Compound	Theory	Rigid work of separation [J/m²]
Pb (100) contact to GaTe monolayer	ML-r2SCAN+rVV10	0.28
Ti2CCl2 contact to MoSSe monolayer (S side down)	ML-r2SCAN+rVV10	0.30
monolayer arsenene on Pb(100)	ML-r2SCAN+rVV10	0.35
Pd (110) contact to SnSe monolayer	ML-r2SCAN+rVV10	3.11
ZrC (100) contact to GaTe monolayer	ML-r2SCAN+rVV10	0.44
Tl (0001) contact to ZrNCl monolayer	ML-r2SCAN+rVV10	0.37
Nb2CS2 contact to WS2 monolayer	ML-r2SCAN+rVV10	0.33
ZrSiTe contact to ZrNCl monolayer	ML-r2SCAN+rVV10	0.22
Ru (11-20) contact to MoSSe monolayer (Se side down)	ML-r2SCAN+rVV10	1.75
Pt (110) contact to ZrS3 monolayer	ML-r2SCAN+rVV10	2.29
Td-MoTe2 contact to MoSe2 monolayer	ML-r2SCAN+rVV10	0.27
monolayer WSSe (Se side down) on graphite	ML-r2SCAN+rVV10	0.33
Cu (110) contact to α-In2Se3 monolayer (octahedral In down)	ML-r2SCAN+rVV10	1.42
TiC (100) contact to PdS2 monolayer	ML-r2SCAN+rVV10	0.60
monolayer GeS on ZrC(100)	ML-r2SCAN+rVV10	1.03
ZrC (100) contact to MoSe2 monolayer	ML-r2SCAN+rVV10	0.56
Pt (110) contact to MoTe2 monolayer	ML-r2SCAN+rVV10	1.77
Au (100) contact to WSi2N4 monolayer	ML-r2SCAN+rVV10	0.50
monolayer h-BN on NiSi2(111)	ML-r2SCAN+rVV10	0.28
Rh (110) contact to SnS monolayer	ML-r2SCAN+rVV10	3.75
Au (111) contact to antimonene monolayer	ML-r2SCAN+rVV10	0.95
RhTe2 contact to BiOI monolayer	ML-r2SCAN+rVV10	0.24
monolayer BiOCl on Pb(110)	ML-r2SCAN+rVV10	0.28
monolayer GeSe on Sn(101)	ML-r2SCAN+rVV10	0.51
NiSi2 (110) contact to BiOBr monolayer	ML-r2SCAN+rVV10	0.29
monolayer h-BN on Fe(110)	ML-r2SCAN+rVV10	1.15
Ni (100) contact to MoSi2N4 monolayer	ML-r2SCAN+rVV10	0.80
Ag (100) contact to ZrS3 monolayer	ML-r2SCAN+rVV10	0.77
RuO2 (110) contact to BiOCl monolayer	ML-r2SCAN+rVV10	0.43
As (01-12) contact to TiS3 monolayer	ML-r2SCAN+rVV10	0.37
NbS2 contact to PdS2 monolayer	ML-r2SCAN+rVV10	0.31
Ru (11-20) contact to HfS2 monolayer	ML-r2SCAN+rVV10	2.78